# Learned estimates of DFT results for known or invented materials (not first-principles results)

amorphous Zr0.51Hf0.49O1.56N0.3 | ML-r2SCAN+rVV10 (remark: a learned potential made the glass) | density (d): 7.60 g cm⁻³
Na2TeO4 (sodium tellurate) (#70) | ML-r2SCAN meta-GGA (remark: without LO-TO splitting) | highest phonon wavenumber at q = 0 (without LO–TO splitting): 819 cm⁻¹
amorphous Sb40Na32Al28 oxide | ML-r2SCAN+rVV10 (remark: a learned potential made the glass) | Young's modulus (Y): 72 GPa
CaLa9Fe3PdO20 (#7) | ML-HSE06 hybrid DFT | electronic contribution to the dielectric constant: 4.68
Na8Ta2MoSe12 (20-1) (#9) | ML-r2SCAN+rVV10 | specific surface energy: 0.29 J/m2
LiF(100)/Ba3V2O8(01-12) heterojunction, coincidence cell 2 | ML-r2SCAN+rVV10 with HSE06 band edges | VBO (LiF relative to Ba3V2O8): -2.44 eV
Y2CoNiC (112) (#123) | ML-RPBE | OH adsorption energy using the revised PBE functional of Hammer, Hansen and Nørskov: -1.89 eV
CdZnTe2(001)–Co2Si interface | ML-r2SCAN meta-GGA | interfacial energy σ: 1.60 J/m2
K3SbS3 (P213) | ML-HSE06 hybrid DFT | electronic contribution to the dielectric constant: 3.67
Ba2Pd3AgSb4 (#71) | ML-r2SCAN meta-GGA | bulk elastic modulus: 71 GPa
amorphous Te62Se31Al7 | ML-r2SCAN+rVV10 (remark: a learned potential made the glass) | density (d): 5.21 g cm⁻³
VInSi2MoO11 (#7) | ML-HSE06 with spin-orbit coupling where it matters, over all directions | CBM effective mass: 4.1 mₑ
Y3GaN (Pm-3m), (211) surface | ML-r2SCAN meta-GGA | work function Φ: 2.85 eV
AlSi8As7Au3 (#15) | ML-r2SCAN meta-GGA | effective mass of holes: 0.54 mₑ
CuGaCa (#187) | ML-r2SCAN meta-GGA | Drude plasma energy ħΩ_p: 5.83 eV
AgGa3As2Te2 (#115) | ML-GW (G₀W₀@r2SCAN) | predicted bandgap: 0.76 eV